However they are worded, all statements below give machine-learned estimates of the named method's results, not calculations or measurements. Some random noise has been added.

The entry for a Mn-on-Ce substitution complexed with a native O interstitial in fluorite ceric oxide records the ML-predicted hybrid DFT (HSE06) binding energy of the complex (> 0 is attractive) for neutral pair from neutral constituents as about 1.75 eV.
At the ML-predicted hybrid DFT (HSE06) level, the binding energy (isolated defects minus complex) for neutral pair from neutral constituents for a titanium–gold defect pair (Ti_Si–Auᵢ) in 3C-silicon carbide (F4̄3m, cubic) is 0.9 eV.
Note on the (Co$_{Ga}$ + H$_{i}$) complex in gallium(III) arsenide (GaAs): E$_{bind}$ for neutral pair from neutral constituents (energy cost of separating the pair) with ML-predicted hybrid DFT (HSE06) is 1.4 eV.
For the manganese–bromine complex (Mn<sub>i</sub>–Br<sub>O</sub>) in rhombohedral perovskite LAO, ML-predicted hybrid DFT (HSE06) gives the E<sub>b</sub> for neutral defects (> 0 is attractive) as 0.3 eV.
The entry for a B interstitial neighboring a Be atom occupying a Ga lattice site in wurtzite GaN (P63mc) records the ML-predicted hybrid DFT (HSE06) pairing energy (neutral defects, positive = bound) as 4.7 eV.
This section concerns the Li-C pair (Li(i)–C(Si)) in zircon-type ZrSiO4, whose pairing energy for neutral pair from neutral constituents (positive = bound) in ML-predicted hybrid DFT (HSE06) is about 1.6 eV.
Based on ML-predicted hybrid DFT (HSE06), the binding energy (positive if they attract) (between neutral defects) for Mg on B's site next to interstitial Ta in BN (F-43m) is estimated at 5.8 eV.
For a system consisting of the hydrogen-silicon pair (Hᵢ–Si_O) in wurtzite BeO, the ML-predicted hybrid DFT (HSE06) binding energy Eb (positive if bound) for neutral defects is 4.7 eV.
If you need the complex binding energy (positive = bound) for neutral defects for the vacancy–sodium complex (v<sub>N</sub>–Na<sub>i</sub>) in h-BN, ML-predicted hybrid DFT (HSE06) gives 2.7 eV.
With ML-predicted hybrid DFT (HSE06), the binding energy E_b (> 0 is attractive) for neutral defects for a manganese–aluminum defect pair (Mn_Mg–Al_i) in MgO (Fm-3m, No. 225) is 3.6 eV.
For a defect pair of C incorporated on the Zn sublattice and a B interstitial (C_Zn–B_i) in zinc-blende ZnSe, we find the ML-predicted hybrid DFT (HSE06) pair binding energy (energy cost of separating the pair) for neutral pair from neutral constituents to be 3.9 eV.
With ML-predicted hybrid DFT (HSE06), the Eb for neutral defects (positive means attraction) for Cu on Ge's site next to interstitial Zr in alpha-quartz GeO2 (P3121) is 6.5 eV.
Here the binding energy Eb (energy released on pairing) for neutral defects for a Sb_Al-Ti_i pair in wurtzite AlN (#186) is given by ML-predicted hybrid DFT (HSE06) as 0.2 eV.
Based on ML-predicted hybrid DFT (HSE06), the binding energy (positive if they attract) (between neutral defects) for the complex formed by an interstitial Mo atom and a Pt substitutional on Al in AlN is estimated at 3.86 eV.
What does ML-predicted hybrid DFT (HSE06) give for the binding energy E_b for neutral defects (energy released on pairing) of an arsenic monovacancy neighboring a silver-for-indium substitution in CuAu-I ordered GaInAs₂ (atomically ordered alloy)? about 0.9 eV.
